## Cu5Ge(11-20) slab (#155)
ML-r²SCAN results
surface energy: 1.33 J/m²

## Nb4Ge3(010) slab (#23)
ML-GGA-PBEsol results
surface energy: 1.98 J/m²

## Sb2SiS6(010) slab (#34)
ML-r²SCAN+rVV10 results
surface energy: 0.20 J/m²

## TiVMn(122) slab (#38)
ML-r²SCAN results
surface energy: 2.37 J/m²

## Mn3Pt2Pd5(10-15) slab (#194)
ML-r²SCAN results
surface energy: 1.70 J/m²

## C6H5ClIN(011) slab (#19)
ML-r²SCAN+rVV10 results
surface energy: 0.13 J/m²

## Au5Pt2(001) slab (#139)
ML-r²SCAN results
surface energy: 1.05 J/m²

## YTi(100) slab (#225)
ML-r²SCAN+rVV10 results
surface energy: 1.10 J/m²

## Mo5Al3(110) slab (#123)
ML-r²SCAN results
surface energy: 2.25 J/m²

## ZnGaAsTe(213) slab (#24)
ML-r²SCAN+rVV10 results
surface energy: 0.67 J/m²

## Ni2Pd6Te(201) slab (#12)
ML-GGA-PBEsol results
surface energy: 1.41 J/m²

## Re2Te4Pd11(20-21) slab (#164)
ML-r²SCAN results
surface energy: 0.72 J/m²